# Output of a DFT surrogate for possibly hypothetical materials (not simulated directly)

According to ML-r2SCAN meta-GGA, the (331) surface of Zr2ReOs (Fm-3m) has a work function of 4.02 eV. At the ML-r2SCAN meta-GGA level, orthorhombic Sc3FeAg2 (100) (Cmmm) shows a surface energy γ of 1.25 J m⁻². According to ML-r2SCAN meta-GGA, tetragonal La2Pd4AlGe3 (P4mm) has a bulk modulus B0 of 112 GPa. At the ML-HSE06 hybrid DFT level, amorphous Ti10.1Sc10.1Si8.7La7.2O63.8 (remark: a learned potential made the glass) shows an estimated Eg (with band tails) of 4.72 eV. At the ML-r2SCAN meta-GGA level, trigonal N2RhSb6 (P-3) shows a plasma frequency of 2.45 eV. According to ML-HSE06 + spin-orbit coupling, O0.125Ge0.875/Si0.03125Ge0.84375Sn0.125 on Ge(001) (remark: this method failed a lab check) has a conduction band lineup (second layer measured from the first layer) of -0.08 eV. At the ML-r2SCAN+U and HSE06 level, monoclinic NpP2ClO8 (C2/m) shows a static εr of 10.1. At the ML-r2SCAN+rVV10 level, Ti3ZrSe8 (R-3m) shows a shear modulus G of 19.5 GPa. At the ML-r2SCAN meta-GGA level, orthorhombic Mg2ZnF6 (Cmmm) (remark: without LO-TO splitting) shows a highest phonon wavenumber at q = 0 (without LO–TO splitting) of 543 cm^-1. According to ML-r2SCAN+U, SrV4O9 (P2/c) has an estimated electronic band gap of 1.39 eV. At the ML-r2SCAN+rVV10 with HSE06 band edges level, the NiTe2–WSSe monolayer (Se side down) interface (remark: this method failed a lab check) shows a Schottky barrier Φn of 1.25 eV. According to ML-DFT (PBEsol), rhombohedral Bi6TeO12 (10-10) (R-3) has a surface energy γ of 0.36 J m⁻².